ML-r2SCAN gives Sr2AgAu3In4 in P-4m2 a plasma frequency of 5.1 eV.

ML-r2SCAN gives Ti21In2Ge6Sb in I4/mmm a plasma frequency of 2.0 eV.

ML-r2SCAN predicts that Nb4P2B in Pbam has a plasma frequency of 3.2 eV.

ML-r2SCAN+rVV10 gives Ta5Mn2Se12 in P6_3/mmc a plasma frequency of 1.3 eV.

ML-r2SCAN gives BaCuZn2 in Pna2_1 a plasma frequency of 3.1 eV.

ML-r2SCAN predicts that Zr3MnIn3Ni in P-62m has a plasma frequency of 2.4 eV.

ML-r2SCAN predicts that BaBiAu2Ga in I-4m2 has a plasma frequency of 4.3 eV.

ML-r2SCAN gives Pt3CuZn2 in Cmmm a plasma frequency of 6.6 eV.

ML-r2SCAN gives Y2Hf2NbVC6 in P21/m a plasma frequency of 2.9 eV.

ML-r2SCAN predicts that Sr2BaPt4Zn3 in P-4m2 has a plasma frequency of 3.4 eV.

ML-r2SCAN gives LaFe5 in R-3 a plasma frequency of 3.1 eV.

ML-r2SCAN gives YLa2FeN in P4/mmm a plasma frequency of 3.1 eV.

ML-r2SCAN predicts that Hf5Ga2Bi in I4/mcm has a plasma frequency of 2.6 eV.

ML-r2SCAN+rVV10 gives Y2UPaP2S2 in Pnma a plasma frequency of 2.1 eV.

ML-r2SCAN gives Sc2Pd4AlSn3 in P-4m2 a plasma frequency of 4.3 eV.

ML-r2SCAN predicts that Ca2Zn9Cu4Au2 in Cmc2_1 has a plasma energy in r2SCAN of 4.7 eV.